# Values estimated by a neural network (not first-principles results)

Compound; Space group; Method; Remark; Result
KLaMgBr6; R-3m; ML-r2SCAN+rVV10; -; shear modulus G 6.7 GPa
orthorhombic SrGd2O4 (001) contacted by cubic TiRu (111); -; ML-r2SCAN+rVV10 with HSE06 band edges; "this method failed a lab check; 4f levels left out"; φBn 1.40 eV